Q: What does ML-DFT-r2SCAN give for Ru₂HfSi [I4/mmm]?
A: The enthalpy of formation is -0.8 eV atom⁻¹.

Task: estimate the ML-DFT-r2SCAN result for the dilute limit of Te doping in Zr [P6/mmm].
Answer: solution enthalpy referenced to the pure solute element -1.2 eV

Q: What does ML-r²SCAN+rVV10 give for amorphous Hf–Al–O–N (31.6 at.% Hf, 3.9 at.% Al, 55.5 at.% O and 9 at.% N) (remark: a learned potential made the glass)?
A: The Young's modulus of elasticity is 159 GPa.

Task: estimate the ML-r²SCAN+rVV10 result for Li₇C₂H [R-3m].
Answer: enthalpy of formation 0.0 eV atom⁻¹

Task: estimate the ML-DFT-r2SCAN result for the crystalline NbW–amorphous Al₂O₃ interface, with 7 interfacial O atoms per nm² (remark: a learned potential made the glass; this method failed a lab check).
Answer: effective work function 4.7 eV

Task: estimate the ML-r²SCAN with HSE06 band edges result for the Cr_Mg defect in ordered Mg₀.₅Zn₀.₅S [Pmc2₁] (remark: further charges may be stable).
Answer: acceptor level (-/0) above Ev 3.2 eV

Task: estimate the ML-DFT-PBEsol result for the Ta₃Ge₂ (111) surface [P4/mbm].
Answer: vacuum work function 4.5 eV

Q: What does ML-r²SCAN+rVV10 give for the Ni(100)/SnSe monolayer contact?
A: The work of separation without relaxation is 2.9 J/m².